formula; symmetry; system; functional; remark; result
silicon nitride (101̄0) (β-silicon nitride type)–Pt₃Sn(111) interface; -; -; ML-r2SCAN+rVV10; this method failed a lab check; work of separation 2.35 J/m²
Mg₃Ir₄Sn; Im3̄m; interchange of one Mg atom and one Ir atom, charge: 0; ML-r2SCAN; -; energy to exchange two nearby atoms 1.75 eV